Machine-learning estimates, not calculations

Crystal, Functional, Remark, W_sep [J/m²]
P-3m1 SiTe2 (0001)/Fm-3m Cs2TeBr6 (111) junction, surrogate r2SCAN+rVV10, this method failed a lab check: work of separation, 0.2
I4/m Nb4N5 (001)/Fm-3m NaH (100) junction, surrogate r2SCAN+rVV10, this method failed a lab check: work of separation, 1.2
Pnnm Pd2B(010) on P63mc ZnO(11-20), surrogate r2SCAN+rVV10, this method failed a lab check: work of separation, 1.3
I4/mcm Ta2Ni (110)/Pnna BiNbO4 (010) junction, surrogate r2SCAN+rVV10, this method failed a lab check: work of separation, 3
MgF2 (101) with an Au (001) overlayer, surrogate r2SCAN+rVV10, this method failed a lab check: a work of adhesion's change between two substrates, 0.5
Fm-3m Ni (110)/R-3c GaF3 (10-14) junction, surrogate r2SCAN+rVV10, this method failed a lab check: work of separation, 1.1
P6_3/mmc Tm (0001)/Fd-3m NdMg2 (100) junction, surrogate r2SCAN+rVV10, -, 2.1
Pm-3m Ti3AlC(111) on R-3c InF3(0001), surrogate r2SCAN+rVV10, this method failed a lab check: work of separation, 3.2